Machine-learning estimates

ML-DD-RSH-CAM run on CdAlON (Pca21), N on O's site (remark: further charges may be stable) finished: transition level ε(0/−1) measured from the VBM = 1.7 eV
ML-HSE06 hybrid DFT run on Hg2P4SiSn (I-4), Li_Hg (remark: further charges may be stable) finished: transition level ε(0/−1) measured from the VBM = 0.0 eV
ML-r²SCAN with HSE06 band edges run on F2Ni (P42/mnm), V_F (remark: further charges may be stable) finished: transition level ε(0/−1) measured from the VBM = 4.8 eV
ML-r²SCAN with HSE06 band edges run on stannite Cu2MgS4Sn, Li_Mg (remark: further charges may be stable) finished: transition level ε(0/−1) measured from the VBM = 0.1 eV
ML-DD-RSH-CAM run on Ag2Al2STe3 (C2), N_Te (remark: further charges may be stable) finished: transition level ε(0/−1) measured from the VBM = 0.1 eV
ML-DD-RSH-CAM run on O2Si (C2221), Nb_Si (remark: further charges may be stable) finished: transition level ε(0/−1) measured from the VBM = 8.6 eV
ML-HSE06 hybrid DFT run on Al2C3N6 (R-3c), Mg_Al (remark: further charges may be stable) finished: transition level ε(0/−1) measured from the VBM = 0.5 eV
ML-HSE06 hybrid DFT run on Li8N2S (Pmma), Li vacancy (remark: further charges may be stable) finished: transition level ε(0/−1) measured from the VBM = 0.5 eV
ML-r²SCAN with HSE06 band edges run on PtAs2 (Pa-3), Ge on As's site (remark: further charges may be stable) finished: transition level ε(0/−1) measured from the VBM = 0.0 eV
ML-HSE06 hybrid DFT run on Ga3InP4 (P-43m), C_P (remark: further charges may be stable) finished: transition level ε(0/−1) measured from the VBM = 0.0 eV
ML-r²SCAN with HSE06 band edges run on BaO7Si2Zn2 (Cmcm), Ga_Si (remark: further charges may be stable) finished: transition level ε(0/−1) measured from the VBM = 1.7 eV
ML-r²SCAN with HSE06 band edges run on NbO5Sb (Cc), V_Nb (remark: further charges may be stable) finished: transition level ε(0/−1) measured from the VBM = 1.9 eV